# Values estimated by a neural network for known or invented materials

CaCuSnAs (calcium copper tin arsenide) (P4/nmm, No. 129) by ML-r2SCAN meta-GGA (remark: without LO-TO splitting) => top zone-centre optical mode 215 cm^-1
Cs3ScCoBiP7 (F-43m), (100) surface by ML-r2SCAN meta-GGA => vacuum work function 3.1 eV
FeTi16Mg3O40 (iron titanium magnesium oxide) (P1, No. 1) by ML-HSEsol => predicted bandgap energy 1.9 eV
carbon (C) (P63/mmc, No. 194), dilute solid solution of ruthenium by ML-r2SCAN+rVV10 => ΔH_sol (elemental solute reference) 5.3 eV